Approximate values: calculated results with some random noise added.

In approximate HSE06, the E_bind for neutral pair from neutral constituents (positive if bound) associated with carbon replacing oxygen adjacent to aluminum replacing hafnium in monoclinic ordered Hf0.5Zr0.5O2 (Pc, an ordered alloy) is about 3.45 eV.
The approximate HSE06 result for the E_seg (relative to bulk InAs) of Cu_i at the InAs/GaSb(001) heterointerface (1.33×10¹⁴ per cm²) is -0.03 eV.
In the approximate LDA (Quantum ESPRESSO, on a learned potential's structure) description of a Σ27(115) grain boundary in Ir with P in hole 1, the grain boundary segregation energy per defect is -2.61 eV.
The approximate HSE06 value of the E_bind for Fermi level at the conduction band minimum (positive if bound) for silicon replacing gallium adjacent to aluminum replacing gallium in monoclinic indium gallium zinc oxide InGaZnO4 (P2/m, an ordered alloy) is -0.04 eV.
